Surrogate-model predictions

Within ML-HSE06, the Ca(Zn)-Zn(In) complex in ZnGaInO₄ [P2/m] (ordered alloy) is found to have a binding energy E_b (p-type limit, E_F = E_v, positive = bound) of 0.22 eV.
Within estimated HSE06, the As(Hf)-Sn(Hf) complex in m-HfO₂ is found to have a binding energy E_b ((As(Hf)–Sn(Hf))⁻ from As(Hf)⁻ + Sn(Hf)⁰, positive = bound) of 0.15 eV.
Within ML-predicted HSE06, In on C's site next to interstitial Li in C [Fd-3m] is found to have a binding energy E_b ((In(C)–Liᵢ)⁺ from In(C)⁰ + Liᵢ⁺, positive = bound) of 1.54 eV.
Within surrogate HSE06, N on C's site next to Sn on C's site in 4H-SiC [P63mc] is found to have a binding energy E_b ((N(C)–Sn(C))⁺ from N(C)⁺ + Sn(C)⁰, positive = bound) of 0.27 eV.
The Ag(Si)-Cl(Si) complex in diamond cubic Si [Fd3̄m] was studied in surrogate HSE06, where its binding energy E_b ((Ag(Si)–Cl(Si))⁺ from Ag(Si)⁰ + Cl(Si)⁺, positive = bound) equals 2.77 eV.
Within ML-estimated HSE06, Fe on Si's site next to Zr on Si's site in α-quartz SiO2 [P3221] is found to have a binding energy E_b (n-type limit, E_F = E_c, positive = bound) of -0.3 eV.
The Fe(Ti)-Mg(Ti) complex in antiferrodistortive TiSrO₃ was studied in surrogate HSE06, where its binding energy E_b ((Fe(Ti)–Mg(Ti))³⁻ from Fe(Ti)⁻ + Mg(Ti)²⁻, positive = bound) equals -0.18 eV.
Li on Mo's site next to Zn on Mo's site in 2H-MoS2 [P63/mmc] was studied in estimated HSE06, where its binding energy E_b (p-type limit, E_F = E_v, positive = bound) equals 1.33 eV.
Within ML-HSE06, the F(N)-Mnᵢ complex in hexagonal GaN is found to have a binding energy E_b ((F(N)–Mnᵢ)³⁺ from F(N)²⁺ + Mnᵢ⁺, positive = bound) of -0.93 eV.
Within ML-predicted HSE06, Mg on Si's site next to Sn on Si's site in beta-Si3N4 [P63/m] is found to have a binding energy E_b (neutral pair from neutral constituents, positive = bound) of 0.33 eV.
Within ML-estimated HSE06, Cl on O's site next to interstitial Cu in alpha-Al2O3 [R-3c] is found to have a binding energy E_b (p-type limit, E_F = E_v, positive = bound) of -0.77 eV.
The Ba(Zr)-Hf(Zr) complex in monoclinic ZrO₂ was studied in ML-HSE06, where its binding energy E_b ((Ba(Zr)–Hf(Zr))²⁺ from Ba(Zr)²⁺ + Hf(Zr)⁰, positive = bound) equals -0.06 eV.
The Li(Al)-Niᵢ complex in wurtzite AlN [P6₃mc] was studied in ML-predicted HSE06, where its binding energy E_b (E_F = E_v + E_g/2, positive = bound) equals 1.95 eV.
Within estimated HSE06, the Sn(Ga)-Gaᵢ complex in beta-Ga₂O₃ is found to have a binding energy E_b (E_F = E_v + E_g/2, positive = bound) of -1.18 eV.
Within ML-HSE06, Ca on Ga's site next to interstitial Fe in zinc-blende GaAs [F-43m] is found to have a binding energy E_b ((Ca(Ga)–Feᵢ)⁺ from Ca(Ga)⁻ + Feᵢ⁺ + h⁺, positive = bound) of 0.5 eV.
The Beᵢ-Liᵢ complex in fluorite CaF₂ was studied in surrogate HSE06, where its binding energy E_b ((Beᵢ–Liᵢ)⁺ from Beᵢ⁰ + Liᵢ⁺, positive = bound) equals 0.42 eV.
Within ML-HSE06, the Br(O)-N(O) complex in cubic Sc₂O₃ [Ia3̄] is found to have a binding energy E_b (n-type limit, E_F = E_c, positive = bound) of 0.01 eV.
Within ML-estimated HSE06, the P(O)-V(Zr) complex in ZrHfO₄ [Pc] (ordered alloy) is found to have a binding energy E_b (neutral pair from neutral constituents, positive = bound) of 7.57 eV.
Within ML-predicted HSE06, the Se(O)-Ti(Ge) complex in hexagonal GeO₂ is found to have a binding energy E_b ((Se(O)–Ti(Ge))⁴⁺ from Se(O)²⁺ + Ti(Ge)⁺ + h⁺, positive = bound) of 1.17 eV.
Within ML-HSE06, the Si(O)-Naᵢ complex in wurtzite ZnO [P6₃mc] is found to have a binding energy E_b (neutral pair from neutral constituents, positive = bound) of 0.31 eV.
The Cl(Ge)-Hᵢ complex in alpha-Ge was studied in ML-estimated HSE06, where its binding energy E_b ((Cl(Ge)–Hᵢ)⁺ from Cl(Ge)⁰ + Hᵢ⁺, positive = bound) equals 2 eV.
The Zr(In)-Naᵢ complex in c-In₂O₃ was studied in ML-HSE06, where its binding energy E_b (Fermi level at the host's own trapped hole's level, positive = bound) equals -0.33 eV.
Within estimated HSE06, the Cl(As)-Naᵢ complex in zinc-blende AlAs is found to have a binding energy E_b (n-type limit, E_F = E_c, positive = bound) of 0.53 eV.
The Cl(O)-Ti(Mg) complex in B1 MgO was studied in ML-HSE06, where its binding energy E_b ((Cl(O)–Ti(Mg))³⁺ from Cl(O)⁺ + Ti(Mg)²⁺, positive = bound) equals -0.92 eV.